Estimates for ideal, clean interfaces

Formula, Functional, Remark, Result
orthorhombic OsP2(010)/trigonal AlPO4(0001) stack, ML-predicted r²SCAN+rVV10, -, work per unit area to separate the interface into two free surfaces 1.19 J m⁻²
P63/mmc Ti2InN(10-10) on Pm-3m CoAl(100), ML-predicted r²SCAN+rVV10, -, work per unit area to separate the interface into two free surfaces 3.39 J m⁻²
hexagonal LaCu2(0001)/CsCl-type NdCd(110) stack, ML-predicted r²SCAN+rVV10, -, work per unit area to separate the interface into two free surfaces 2.3 J m⁻²
orthorhombic HfGeTe4(010)/orthorhombic BaB2Se6(001) stack, ML-predicted r²SCAN+rVV10, -, work per unit area to separate the interface into two free surfaces 0.2 J m⁻²
α-Al(100)/orthorhombic KAuO2(010) stack, ML-predicted r²SCAN+rVV10, this method failed a lab check: work of separation, work per unit area to separate the interface into two free surfaces 0.25 J m⁻²
Fm-3m Ag(110) on Fd-3m MgCu2(100), ML-predicted r²SCAN+rVV10, -, work per unit area to separate the interface into two free surfaces 2.25 J m⁻²
tetragonal Zr2Ni(211)/cubic HfRu(100) stack, ML-predicted r²SCAN+rVV10, -, work per unit area to separate the interface into two free surfaces 5.16 J m⁻²
cubic CoAl(110)/bcc Mo(110) stack, ML-predicted r²SCAN+rVV10, -, work per unit area to separate the interface into two free surfaces 4.94 J m⁻²
Im-3m Mo(110) on I-42d ZnSnAs2(110), ML-predicted r²SCAN+rVV10, this method failed a lab check: work of separation, work per unit area to separate the interface into two free surfaces 2.7 J m⁻²
marcasite-type CuSe2(010)/corundum-type Mg4Nb2O9(0001) stack, ML-predicted r²SCAN+rVV10, this method failed a lab check: work of separation, work per unit area to separate the interface into two free surfaces 0.46 J m⁻²
β-W(110)/loellingite FeAs2(010) stack, ML-predicted r²SCAN+rVV10, this method failed a lab check: work of separation, work per unit area to separate the interface into two free surfaces 3.66 J m⁻²
cubic TiW(110) [bcc (110)]/anti-ThCr2Si2-type La2BiO2(103) stack, ML-predicted r²SCAN+rVV10, -, work per unit area to separate the interface into two free surfaces 2.13 J m⁻²
orthorhombic In4Se3(010)/cubic NaBr(110) stack, ML-predicted r²SCAN+rVV10, -, work per unit area to separate the interface into two free surfaces 0.29 J m⁻²
bcc Na(111)/hexagonal K3Sb(10-10) stack, ML-predicted r²SCAN+rVV10, this method failed a lab check: work of separation, work per unit area to separate the interface into two free surfaces 0.39 J m⁻²
Fm-3m Pt(110) on Fm-3m LaMg3(110), ML-predicted r²SCAN+rVV10, -, work per unit area to separate the interface into two free surfaces 4.65 J m⁻²
orthorhombic HfSi(001)/orthorhombic Ba2ZnSb2(010) stack, ML-predicted r²SCAN+rVV10, this method failed a lab check: work of separation, work per unit area to separate the interface into two free surfaces 0.92 J m⁻²
rhombohedral Y2C(0001)/D03 Fe3Si(111) stack, ML-predicted r²SCAN+rVV10, -, work per unit area to separate the interface into two free surfaces 2.78 J m⁻²
P63/mmc NiSb(10-10) on Fm-3m Ni(111), ML-predicted r²SCAN+rVV10, -, work per unit area to separate the interface into two free surfaces 2.36 J m⁻²
rhombohedral NaNO3(0001)/rhombohedral Y6WO12(10-11) stack, ML-predicted r²SCAN+rVV10, -, work per unit area to separate the interface into two free surfaces 0.72 J m⁻²
AlB2-type ThNi2(10-11)/trigonal GeO2(10-11) stack, ML-predicted r²SCAN+rVV10, this method failed a lab check: work of separation, work per unit area to separate the interface into two free surfaces 2.87 J m⁻²
C2/m Pt3Si(11-1) on P-3m1 MgCl2(0001), ML-predicted r²SCAN+rVV10, this method failed a lab check: work of separation, work per unit area to separate the interface into two free surfaces 0.3 J m⁻²
Pm-3m Cu3Au(111) on P-3m1 Sm2O2S(0001), ML-predicted r²SCAN+rVV10, this method failed a lab check: work of separation, work per unit area to separate the interface into two free surfaces 0.91 J m⁻²
tetragonal CuGaS2(101)/perovskite CaSnO3(001) stack, ML-predicted r²SCAN+rVV10, -, work per unit area to separate the interface into two free surfaces 1.32 J m⁻²
Hf(0001)/LiTaO3(10−10) (lithium niobate type) interface, ML-predicted r²SCAN+rVV10, this method failed a lab check: a work of adhesion's change between two substrates, reversible work per unit area to separate the interface into two free surfaces 2.66 J m⁻²